These notes report only estimates from a machine-learned model of what the named methods would give, not calculations or measurements. Some random noise has been added.

Estimated solute segregation energy (energy with the dopant at its preferred interface site less that with it in the semiconductor) for the Ta/Ge (100) interface with a single chromium interstitial (remark: an idealized interface) (ML-DFT-r2SCAN): about -3.0 eV.
For the dopant segregation energy (positive if the dopant prefers the semiconductor interior to every interface site) for the Ni5Ga3 (relaxed from COD 1523251)/Si (111) interface with germanium substituting for Si (remark: an idealized interface), the ML-DFT-r2SCAN value is 0.21 eV.
Within the ML-DFT-r2SCAN approximation, the energy of segregation (dopant at the optimal interface site minus dopant in the semiconductor) for the Al_i defect at the Y3Si5 (AlB2 type with ordered vacancies)/SiGe (110) interface (remark: an idealized interface) takes the value -2.3 eV.
Our ML-DFT-r2SCAN estimate of the segregation energy (final minus initial energy as the dopant leaves the semiconductor interior for the best interface site) for a-Si0.6Ca0.4O1.16N0.29 on SiGe (100) with one platinum atom in an interstitial position at the interface (remark: an idealized interface; a learned potential made the glass) is about -0.94 eV.
Evaluating the interface segregation energy for a-Si0.9Ge0.1O2 on Si (100) with magnesium on the Si sublattice at the interface (remark: an idealized interface; a learned potential made the glass) with ML-DFT-r2SCAN gives about -1.8 eV.
With ML-DFT-r2SCAN, the bulk-to-interface segregation energy for a single hafnium interstitial at the interface that Si (111) forms with Sr (fcc) (remark: an idealized interface) is about -1.5 eV.
The ML-DFT-r2SCAN functional places the segregation energy (best interface site versus semiconductor bulk, negative values favour pile-up) for the ScB2 (relaxed from COD 1510831)/SiGe (100) interface with one boron atom in an interstitial position (remark: an idealized interface) at -3.10 eV.
